Learned estimates of DFT results for known or invented materials (not calculations):

When tetragonal FeTl2F5 (space group P4/mmm, #123) is calculated with ML-HSE06 hybrid DFT, the reflectance below the gap is 0.0657.
We ran ML-r2SCAN+rVV10 on rhombohedral CaBaTeS (space group R3m, #160) and found that its Debye temperature is 251 K.
When monoclinic PdAuSb4 (space group P21/c, #14) is calculated with ML-r2SCAN meta-GGA, the interband ε2 (2 eV) is 34.2.
When rhombohedral Mn4HgBr8 (space group R-3m, #166) is calculated with ML-r2SCAN+U+rVV10 shifted to the HSE06 gap, the refractive index at 589 nm (across c) is 2.01.
We ran ML-r2SCAN meta-GGA on hexagonal GaY4S3 (space group P63/mmc, #194) and found that its Young's modulus is 121 GPa.
When NH4Ta(NH3)O(PO4) (space group P21) is calculated with ML-r2SCAN+U+rVV10 and HSE06, the largest thickness coupling k2 is 1.68 %.
When tetragonal Cs5Mg4GeAu3S10 (space group I-4, #82) is calculated with ML-r2SCAN+rVV10, the hole mass (along c) is 5.1 m_e.
We ran ML-r2SCAN + SOC on rhombohedral TiZn3O6 (space group R-3, #148) and found that its r2SCAN gap with the coupling is 0.76 eV.
When orthorhombic NiHoGe (space group Pnma, #62) is calculated with ML-r2SCAN meta-GGA, the Young's modulus is 163 GPa.
When tetragonal PtScCa (space group P4/nmm, #129) is calculated with ML-r2SCAN meta-GGA, the interband ε2 (0.5 eV) is 28.6.
When triclinic Pt3Ni4Co (space group P-1, #2) is calculated with ML-r2SCAN meta-GGA, the resistivity times mean free path along best axis is 8.2 ×10⁻¹⁶ Ω m².
When Mg3Bi2F18 (space group P21/c) is calculated with ML-r2SCAN+rVV10 shifted to the HSE06 gap, the birefringence at 589 nm is 0.054.